Machine-learning estimates, not calculations

| crystal | space group | system | functional | E_bind (positive if bound) for S_O^2+ + Vac_In^0 -> (S_O–Vac_In)^2+ [eV] |
|---|---|---|---|---|
| bixbyite In2O3 | Ia-3 | S on O's site next to a vacancy of In | estimated hybrid DFT (HSE06) | 4.68 |